Machine-learning estimates, not calculations

| Compound | Symmetry | System | Method | Remark | Result |
|---|---|---|---|---|---|
| HfZrO<sub>4</sub> | Pc | complex formed by a substitutional manganese impurity at the zirconium site and a zirconium vacancy, ordered alloy | estimated HSE06 | shallow levels aren't counted | trap depth E<sub>c</sub> − E<sub>t</sub> (−5/−6) 2.08 eV |
| AlAs | - | complex formed by a substitutional fluorine impurity at the arsenic site and a substitutional zirconium impurity at the aluminum site | ML-predicted HSE06 | - | binding energy E<sub>b</sub> (> 0 is attractive) for neutral pair from neutral constituents 1.36 eV |
| rhombohedral LaAlO<sub>3</sub> | - | migration of the gallium interstitial, 1+ charge state | surrogate HSE06 | - | migration barrier 0.98 eV |
| Si | - | complex formed by a substitutional nitrogen atom and the silicon self-interstitial | estimated HSE06 | - | binding energy E<sub>b</sub> (> 0 is attractive) for N<sub>Si</sub><sup>×</sup> + Si<sub>i</sub><sup>•</sup> ⇌ (N<sub>Si</sub>–Si<sub>i</sub>)<sup>•</sup> 3.59 eV |
| 4H-SiC | - | complex formed by a substitutional chlorine impurity at the carbon site and a substitutional sulfur impurity at the silicon site | estimated HSE06 | shallow levels aren't counted | trap level E<sub>t</sub> − E<sub>v</sub> (+2/+1) 1.96 eV |
| InGaZnO<sub>4</sub> | P2/m | complex formed by a substitutional tin impurity at the indium site and a substitutional titanium impurity at the indium site, ordered alloy | ML-predicted HSE06 | - | binding energy E<sub>b</sub> (> 0 is attractive) for neutral pair from neutral constituents -0.31 eV |
| α-quartz SiO<sub>2</sub> | - | complex formed by a substitutional aluminum impurity at the silicon site and a substitutional bromine impurity at the oxygen site | ML-predicted HSE06 | shallow levels aren't counted | trap level E<sub>t</sub> − E<sub>v</sub> (+2/+1) 0.17 eV |
| diamond-cubic Ge | Fd-3m | P on Ge's site next to interstitial Mn | ML-HSE06 | shallow levels aren't counted | trap level E<sub>t</sub> − E<sub>v</sub> (+2/+1) 0.29 eV |
| sapphire (Al<sub>2</sub>O<sub>3</sub>) | - | complex formed by a substitutional carbon impurity at the oxygen site and a substitutional phosphorus impurity at the aluminum site | ML-HSE06 | shallow levels aren't counted | trap level E<sub>t</sub> − E<sub>v</sub> (+1/0) 3.8 eV |
| diamond-cubic C | - | migration of the Sr<sub>C</sub>–V<sub>C</sub> pair, 4- charge state | ML-HSE06 | - | migration barrier 7.35 eV |
| HfO<sub>2</sub> | Pca2<sub>1</sub> | complex formed by a substitutional indium impurity at the hafnium site and a substitutional zirconium impurity at the hafnium site | estimated HSE06 | - | binding energy E<sub>b</sub> (> 0 is attractive) for In<sub>Hf</sub><sup>•</sup> + Zr<sub>Hf</sub><sup>×</sup> ⇌ (In<sub>Hf</sub>–Zr<sub>Hf</sub>)<sup>•</sup> 0 eV |
| monoclinic Ga<sub>2</sub>O<sub>3</sub> | - | complex formed by an iron interstitial and a vanadium interstitial | estimated HSE06 | - | binding energy E<sub>b</sub> (> 0 is attractive) for Fe<sub>i</sub><sup>×</sup> + vanadium<sub>i</sub><sup>•</sup> ⇌ (Fe<sub>i</sub>–vanadium<sub>i</sub>)<sup>•</sup> 0.47 eV |
| zinc-blende ZnS | - | migration of the fluorine interstitial, 1- charge state | ML-r2SCAN | - | migration barrier 1.3 eV |
| h-BN | P63/mmc | Ge on B's site next to interstitial Cr | surrogate HSE06 | - | binding energy E<sub>b</sub> (> 0 is attractive) for Fermi level at the valence band maximum -1.61 eV |
| GaAs | - | complex formed by a substitutional cadmium impurity at the gallium site and an oxygen interstitial | estimated HSE06 | - | binding energy E<sub>b</sub> (> 0 is attractive) for neutral pair from neutral constituents -0.04 eV |
| AlN | - | complex formed by a substitutional arsenic impurity at the nitrogen site and a sodium interstitial | ML-predicted HSE06 | shallow levels aren't counted | trap level E<sub>t</sub> − E<sub>v</sub> (+1/−1) 5.26 eV |